These calculated values have been blurred a little, so none is exact

approximate HSE06 gives S on the N site next to a vacant B site in cubic BN (remark: S_N–v_B(0) has rearranged away from the named sites) a fixed-charge binding energy for S_N(+1) + v_B(-1) → S_N–v_B(0) of 3.67 eV.